{"compound": "YPd3Ga2 intermetallic", "space_group": "P6/mmm", "method": "ML-r2SCAN meta-GGA", "permittivity at 633 nm (ε1)": -5}
{"compound": "Sr4Cd3Tl intermetallic", "space_group": "I4/mmm", "method": "ML-r2SCAN meta-GGA", "permittivity at 633 nm (ε1)": -7}
{"compound": "lithium scandium nickel phosphide (Li3Sc3Ni16P10)", "space_group": "I-43m", "method": "ML-r2SCAN meta-GGA", "permittivity at 633 nm (ε1)": 0}
{"compound": "TiCoZn intermetallic", "space_group": "Cmcm", "method": "ML-r2SCAN meta-GGA", "permittivity at 633 nm (ε1)": 7}